ML-r2SCAN gives C1 F16 Zn6 (space group #217) a conduction-band effective mass of 0.6 m0.
ML-r2SCAN+rVV10 predicts that RbKZn2Sb2 (space group P-3m1) has a conduction-band effective mass of 0.22 m0.
ML-r2SCAN+U+rVV10 predicts that Al2 Cl8 O1 (space group #15) has a conduction-band effective mass of 11 m0.
ML-r2SCAN+U predicts that Cu1 O2 Pd1 (space group #1) has a conduction-band effective mass of 1.9 m0.
ML-r2SCAN+rVV10 gives Ag2 Cd1 Rb2 Te7 Zn4 (space group #14) a conduction-band effective mass of 0.18 m0.
ML-r2SCAN+rVV10 predicts that Br5 Cs2 Sc1 (space group #107) has a conduction-band effective mass of 5 m0.
ML-r2SCAN+rVV10 gives RuWTeSe (space group Cc) a conduction-band effective mass of 0.7 m0.
ML-r2SCAN+rVV10 predicts that Ba1 In2 Sb4 (space group #14) has a conduction-band effective mass of 0.3 m0.
ML-r2SCAN+rVV10 gives Ag8 Ca1 Cl16 Zn3 (space group #146) a conduction-band effective mass of 0.4 m0.
ML-r2SCAN+U predicts that Al1 La3 Li32 O24 (space group #148) has a conduction-band effective mass of 3 m0.
ML-r2SCAN+rVV10 predicts that Ba2 S4 Se4 Si2 Sn1 Sr1 (space group #23) has a conduction-band effective mass of 0.8 m0.
ML-r2SCAN predicts that Cl1 F2 Rh1 (space group #1) has a conduction-band effective mass of 3 m0.